Estimates, from a fitted model

# ML-estimated shear modulus [GPa]; ML-estimated average volume per atom [Å³]; ML-estimated thermal conductivity κ [W/(m K)]
VSiB | 155 10.5 29
Cu2SiO4 | 54 10.6 5.4
SrPr2Al2S7 (space group I4/mmm, tetragonal) | 33.6 22 0.9
V6AlSnN4 | 103 11.1 7.3
Zr2TiAu4 | 52 18.2 9
Ga4O7Sn | 33.6 14.0 3.8
O3Pt0.8Ge0.2C2 | 10.5 16.2 3.9
MgGeAs2 (space group I-42d, tetragonal) | 27.4 24 8
WAs | 97 16.1 11
Si0.949Ga0.051S1.984H0.019 (space group P4_2/mnm, tetragonal) | 11.0 24 5.1
TaTe0.8946S0.0994 | 29.2 24 1.9
SnOs | 72 19.1 14
GaAgSi3Se8 | 16.9 25 0.72
Dy2Ga4P3As3 | 40.0 22 3.1
MnCu0.86Ni0.14Sb | 36.7 18.6 12
Zr0.75S0.25 | 52 19.8 4.5